Approximate values: calculated results with some random noise added.

In this work, the metastable (0/-) CTL above the VBM for the (F_O–Si_La) defect complex in hexagonal lanthanum oxide (P-3m1) at the approximate HSE06 level is about 4.9 eV.
At the approximate r²SCAN+rVV10 level, the interface separation energy for P63/mmc Ta2GaC(0001) on Pm-3m YPt3(111) is 4.5 J m⁻².
Our approximate HSE06 (VASP, unrelaxed) estimate of the energy of segregation from the bulk for the C-on-Si substitution with 8 Ti and 1 Si neighbours in the film of the a-Ti0.50Si0.50-on-Si contact (site 12, sample 18) is 0.2 eV.
Property: binding energy of the complex (Ca_Al^{-} + Si_Al^{-} ⇌ (Ca_Al–Si_Al)^{2-}, positive = bound); system: the (Ca_Al–Si_Al) defect complex in α-alumina (R-3c); approximate PBE0 value: 0.23 eV.
The table lists the approximate r²SCAN activation energy for diffusion (Ea) for diffusion of Mo-site Ta via Mo vacancies in molybdenum (Im-3m, bcc) as 4.41 eV.
If approximate r²SCAN+rVV10 with HSE06 band edges is used for Mo0.5W0.5Se2 on WSe2, the resulting conduction band offset (top layer relative to the bottom layer) is about -0.2 eV.
If you need the conduction band offset (film relative to the substrate) for the rhombohedral NaLuS2 (0001)/orthorhombic InS (010) heterojunction, approximate r²SCAN+rVV10 with HSE06 band edges gives about 2.88 eV.
[approximate r²SCAN (Ansatz, on VASP's structure)] The electron SBH shift for As_Si at the a-Ti0.50(Si,Ge)0.50/Si0.5Ge0.5 interface (sample 23, plane 3, site 1, coordinated by 4 Si) is about -0.7 eV.
Next is the (P_Se–V_W) defect complex in 2H-tungsten diselenide (remark: P_Se–v_W(+1) can rearrange into a lower defect; P_Se–v_W(0) can rearrange into a lower defect; P_Se–v_W can rearrange into a lower defect), where approximate HSE06 puts the (+/0) CTL above the VBM at 0.2 eV.
Property: E_seg (relative to bulk Si0.5Ge0.5); system: Sb replacing Ge or Si at the interface between Si0.5Ge0.5 and the Si(001) substrate (at a coverage of 0.84 × 10¹⁴ atoms cm⁻²) (remark: the alloy is an ordered stand-in); approximate r²SCAN value: 0.0 eV.
Turning to the interface of GaAs on Ge(110), the approximate HSE06 conduction band offset (GaAs relative to Ge) amounts to about 0.0 eV.
Approximate r²SCAN predicts the (2+/0) CTL above the VBM for Al on Zn's site next to interstitial H in ZnTe (F-43m) to be 0.3 eV.
